* CoAl(110) on InTaO4(010) (wolframite structure): ML-r²SCAN+rVV10 with HSE06 band edges n-SBH 1.50 eV
* Pd(001) on CaWO4(112) (scheelite structure): ML-r²SCAN+rVV10 with HSE06 band edges n-SBH 1.91 eV